However they are worded, all statements below give machine-learned estimates of the named method's results, not calculations or measurements. Some random noise has been added.

The surrogate HSE06 number for the E_bind (neutral pair from neutral constituents, > 0 is attractive) of the Ti-Ni pair (Ti_i–Ni_Zn) in wurtzite zinc oxide is 3.6 eV.
Our surrogate r²SCAN estimate of the solute segregation energy (energy with the dopant at its preferred interface site less that with it in the semiconductor) for Ta at an interstitial site at the buried interface of Al2O3-covered Si(100) (remark: an idealized interface; a learned potential made the glass) is -0.56 eV.
Within the surrogate r²SCAN approximation, the relaxed separation work (lower of the values for leaving the impurity on the film or on the substrate) for the Ru(0001)-on-tugarinovite-structured MoO2(010) interface carrying 8.7 atoms of S per square nanometre (remark: not checked against measurements) takes the value 0.07 J/m^2.
For a system consisting of an interstitial Au atom trapped by a vacancy with three Te on neighbouring lattice sites in diamond-cubic Ge (Fd-3m), the surrogate HSE06 incremental binding energy (separate cluster and interstitial minus the combined complex, all neutral) is 2.0 eV.
For a system consisting of Cu3Au(111) deposited over 8.9 O atoms per square nanometre on CrB-structured VB(101) (remark: not checked against measurements), the surrogate r²SCAN relaxed separation work is 0.0 J/m^2.
Evaluating the association energy for neutral defects (positive = bound) for the Al–Au complex (Al<sub>i</sub>–Au<sub>i</sub>) in zinc blende Si<sub>0.5</sub>Ge<sub>0.5</sub> (ordered mixed crystal) with surrogate HSE06 gives 1.6 eV.
Note on arsenic substituting for oxygen paired with interstitial chlorine in Cu₂O (Pn3̄m, No. 224): binding energy (positive if they attract) (between neutral defects) with surrogate HSE06 is 0.28 eV.
For the Sr5Ge3/Si(110) heterointerface hosting an interstitial Zn atom (remark: an idealized interface), the interfacial dopant segregation energy expected from surrogate r²SCAN is about -2.49 eV.
System: a complex of indium at a substitutional site and palladium at a substitutional site in silicon-I; functional: surrogate HSE06; binding energy (positive if they attract) (between neutral defects): 0.85 eV.
If you need the relaxed interfacial work of separation for Pt(001) bonded to rutile-structured RuO2(101) with Zr at an areal density of 7.5 nm^-2 in between (remark: not checked against measurements), surrogate r²SCAN gives about 2.2 J/m^2.
This section concerns Ni(111) in contact with rutile-structured SnO2(100) across an interface containing B impurities at 1.3e15 cm⁻² (remark: not checked against measurements), whose interfacial work of separation in surrogate r²SCAN is 2.8 J/m^2.
Our surrogate HSE06 estimate of the incremental interstitial binding energy for the N interstitial trapped by a vacancy whose nearest neighbours include one Ga in α-Ge (remark: all defects neutral) is about 4.0 eV.
With the surrogate HSE06 functional, the binding energy for neutral pair from neutral constituents (isolated defects minus complex) for substitutional selenium neighboring substitutional beryllium in diamond (C) works out to 7.3 eV.
Based on surrogate r²SCAN, the interfacial dopant segregation energy for one Sb atom in place of a host Si atom at the interface that SiGe(100) forms with Li (remark: an idealized interface) is estimated at about -0.8 eV.
